Learned estimates of DFT results

Cu$_3$Y$_2$As$_4$ (#99) | ML-r2SCAN+rVV10 | formation energy with spin-orbit coupling: -0.78 eV/atom
PtZnNi (#156) | ML-r2SCAN | interband ε2 (2 eV): 17.1
C9H12VGe2S7 (C2) | ML-r2SCAN+rVV10 | predicted least direct gap: 1.41 eV
OsGa$_{12}$Mg$_6$Hf$_2$Lu$_3$ (#3) | ML-r2SCAN | elastic constant (C33): 146 GPa
amorphous Hf47La44Sr9 oxide | ML-r2SCAN with HSE06's shift (remark: a learned potential made the glass; this method failed a lab check) | refractive index at 633 nm: 2.034
Tl4Ru2OBr10 (I4/mmm) | ML-r2SCAN+rVV10 | hole mass (along c): 2.30 m_e
Sn$_6$Nb$_5$Y$_5$ (#38) | ML-r2SCAN | states at the Fermi level: 0.527 per eV per atom
InCu$_4$Y$_2$As$_3$ (#115) | ML-r2SCAN | reflectance (550 nm): 49.8 %
AuZn$_4$AlSr$_3$ (#8) | ML-r2SCAN | Poisson ratio: 0.308
Au$_4$IrTa (#123) | ML-r2SCAN | permittivity at 633 nm (ε2): 20.2
Cu6Sn2PdO12 (P63) | ML-r2SCAN | Debye temperature of the mean phonon frequency: 663 K
Mg$_2$OF$_2$ (#72) | ML-r2SCAN | hole density of states mass: 5.8 m_e
Hf$_2$ON$_2$ (#139) | ML-r2SCAN | hole mass (in the ab plane): 0.75 m_e
LaCa$_2$AsO$_6$ (#14) | ML-r2SCAN | ionic permittivity: 17.3
CoMgHf$_2$F$_{13}$ (#2) | ML-r2SCAN shifted to the HSE06 gap | efficiency of an ideal solar cell 0.5 μm thick by direct absorption: 0.0 %
Ge19H14S3 (P-1) | ML-r2SCAN | r2SCAN gap without the coupling: 1.53 eV
PtScGe (#186) | ML-r2SCAN | longitudinal sound speed: 4.60 km/s
MgV2InH3O7 (P-1) | ML-r2SCAN | predicted least direct gap: 1.36 eV
MgBaO$_2$ (#62) | ML-r2SCAN | strongest infrared line's intensity: 499 km/mol
BaSiAs$_2$O$_8$ (#147), temperature: 300 K | ML-r2SCAN | median free path (heat carriers): 8.5 nm
Au$_2$PtBa$_2$ (#72) | ML-r2SCAN | formation energy with spin-orbit coupling: -0.77 eV/atom
Bi$_3$Lu$_2$YO$_9$ (#4) | ML-r2SCAN and r2SCAN+rVV10 | reflectance below the gap: 0.141
IrCuTeO$_6$ (#163) | ML-r2SCAN | formation energy with spin-orbit coupling: -0.87 eV/atom
PuMgCa$_2$S$_4$ (#10) | ML-r2SCAN | width of hyperbolic range: 0.001 eV
VNb$_3$RbBr$_{11}$ (#62) | ML-r2SCAN+U | distance to the next valence band of its spin: 0.000 eV
SnGaF$_7$ (#20) | ML-r2SCAN | net moment: 0.000 μB/atom
P63/mmc WB2(0001) on Cmcm SrSn(010) | ML-r2SCAN+rVV10 | contact potential: 3.11 eV
CsNbB2O6 (Pmn21) | ML-r2SCAN | transverse sound speed: 2.69 km/s
NiSi on InAlP2(110) | ML-r2SCAN with HSE06 band edges (remark: this method failed a lab check) | hole barrier: 1.16 eV
Ba$_5$Sb$_2$OS (#123) | ML-r2SCAN+rVV10 shifted to the HSE06 gap | refractive index at 589 nm (across c): 3.07
Rh$_2$TaMg (#123) | ML-r2SCAN | highest plasma frequency: 5.54 eV
Os$_2$Mg$_2$O$_7$ (#98) | ML-r2SCAN | r2SCAN gap without the coupling: 0.60 eV